Estimated by a model fitted to DFT

| formula | functional | remark | work of separation (WoS) [J/m²] |
|---|---|---|---|
| P63mc KSnAs(10-10) on Fm-3m MgO(100) | ML-estimated r2SCAN+rVV10 | - | 0.4 |
| tetragonal Nb5Se4(110)/trigonal BeF2(10-10) interface | ML-estimated r2SCAN+rVV10 | this method failed a lab check: work of separation | 0.6 |